Estimates, from a fitted model

# ML-estimated average volume per atom [Å^3]; ML-estimated formation energy [eV per atom]; ML-estimated highest phonon frequency [cm-1]; ML-estimated modulus of elasticity [gigapascals]
NaSmV2H4CO7 is 10.65 -2.01 2427 90
SmFeSi2O7 is 11.73 -3.02 1061 170
Sr4ScMoH8 is 15.57 -0.51 1196 70
K2NaVS4 is 26.4 -1.24 485 21
MgAsPd5 is 15.39 -0.52 263 150
LaZr6N9 is 12.86 -1.79 742 280
monoclinic H12PtEu3N2Cl2 (P21/c) is 12.60 -0.87 2112 45
BaSrCl4 is 29.7 -2.91 205 35
Ho4Ta5Ti6Te10 is 23.2 -0.81 255 80
GaF2 is 14.53 -2.61 600 43
CaPAl2O9 is 14.12 -2.65 1204 90
Mn5B2 is 9.57 -0.29 626 310
ScZnIr2P2 is 15.21 -0.90 426 180
C6H15V2OSb3 is 12.02 -0.10 2965 21
PbH5C3SO6 is 10.82 -0.90 2981 34
AsSeF5 is 16.73 -1.81 705 19
V3H2AgO9 is 11.55 -1.88 1914 60
AlB3S2NCl5 is 22.8 -1.08 1449 17
Cu2PClO3 is 14.13 -1.49 1022 53
Ge2H6O is 12.83 -0.22 2629 17
DySi2Ir is 17.23 -0.97 405 170
GaMoCl6 is 25.7 -1.25 404 23
monoclinic K2Li2Sm4Nb2O13 (C2/c) is 13.88 -3.16 768 120
Cu2P8S3Br2 is 22.3 -0.28 533 38
Gd2Zr6Si4Pd is 20.3 -0.82 356 170
CrP2O6 is 12.31 -2.42 1265 110
Ag2H2PbC8O6Cl4 is 15.40 -0.57 2714 20
GaAs0.9Sb0.1 is 23.2 -0.38 270 110
Al0.9Fe2Sn0.1 is 12.58 -0.20 369 170
Na1.2Li0.8S2O7 is 12.27 -1.85 1299 46
Sr2AlTe4 is 33.8 -1.32 300 36
CoSb2S2O4F11.76V0.24 is 15.66 -2.01 1246 18